Estimated by a model fitted to DFT

1. Pm-3m Ti3AlC(110) on Pmc21 InGaN2(100) [wurtzite (11-20)]: ML-predicted r2SCAN+rVV10 (remark: this method failed a lab check: work of separation) interface separation energy 3.47 J/m^2
2. cubic Ir(100)/tetragonal FePt(100) stack: ML-predicted r2SCAN+rVV10 interface separation energy 5.78 J/m^2
3. orthorhombic PdSi(011)/hexagonal InN(10-10) stack: ML-predicted r2SCAN+rVV10 (remark: this method failed a lab check: work of separation) interface separation energy 2.87 J/m^2
4. I41md NbAs(001) on Pm-3m YbIn(111): ML-predicted r2SCAN+rVV10 interface separation energy 2.82 J/m^2
5. cubic BaO(100)/cubic MgAl2O4(100) stack: ML-predicted r2SCAN+rVV10 interface separation energy 1.86 J/m^2
6. cubic Fe(111)/α-Th(111) stack: ML-predicted r2SCAN+rVV10 interface separation energy 4.04 J/m^2
7. α-Ta(100)/tetragonal Ba2SnO4(001) stack: ML-predicted r2SCAN+rVV10 (remark: this method failed a lab check: work of separation) interface separation energy 1.24 J/m^2
8. hexagonal WB2(0001)/tetragonal ZrAl3(001) stack: ML-predicted r2SCAN+rVV10 interface separation energy 4.56 J/m^2
9. fluorite-type PrH2(111)/rhombohedral NiTiO3(0001) stack: ML-predicted r2SCAN+rVV10 (remark: this method failed a lab check: work of separation) interface separation energy 1.98 J/m^2
10. LiGaO2(100)–Sn(100) interface: ML-predicted r2SCAN+rVV10 (remark: this method failed a lab check: a work of adhesion's change between two substrates) work of interfacial separation per unit area 1.19 J/m^2
11. Pnnm CuSe2(001) on I41/amd ScVO4(110): ML-predicted r2SCAN+rVV10 (remark: this method failed a lab check: work of separation) interface separation energy 0.32 J/m^2
12. cubic TiW(110) [bcc (110)]/tetragonal Nd2O2Te(103) stack: ML-predicted r2SCAN+rVV10 (remark: this method failed a lab check: work of separation) interface separation energy 1.78 J/m^2